Estimated by a model fitted to DFT

{"formula": "tetragonal Ta2B(101) covered by hexagonal Hf(10-11)", "xc": "ML-predicted r²SCAN+rVV10", "ideal work of separation [J m⁻²]": 4.34}
{"formula": "Ca(001)–orthorhombic perovskite-structured LaGaO3(100) interface", "xc": "ML-predicted r²SCAN+rVV10", "remark": "this method failed a lab check: a work of adhesion's change between two substrates", "ideal work of separation [J m⁻²]": 2.18}
{"formula": "hexagonal Nb3S4(11-20) covered by tetragonal Nb21S8(100)", "xc": "ML-predicted r²SCAN+rVV10", "ideal work of separation [J m⁻²]": 2.18}
{"formula": "Re(0001) on BaF2(111) (fluorite structure)", "xc": "ML-predicted r²SCAN+rVV10", "remark": "this method failed a lab check: a work of adhesion's change between two substrates", "ideal work of separation [J m⁻²]": 0.67}
{"formula": "orthorhombic SrZrO3(001) covered by cubic NiAl(110)", "xc": "ML-predicted r²SCAN+rVV10", "remark": "this method failed a lab check: work of separation", "ideal work of separation [J m⁻²]": 1.5}
{"formula": "cubic Co2MnGa(100) covered by cubic HoTl(100)", "xc": "ML-predicted r²SCAN+rVV10", "ideal work of separation [J m⁻²]": 3.8}
{"formula": "Pt3Sn(111)–FeB-structured TiSi(110) interface", "xc": "ML-predicted r²SCAN+rVV10", "remark": "this method has passed no lab check, and failed one on pairs that react", "ideal work of separation [J m⁻²]": 3.31}
{"formula": "orthorhombic Pd2B(010) covered by α-V3S(101)", "xc": "ML-predicted r²SCAN+rVV10", "ideal work of separation [J m⁻²]": 3.13}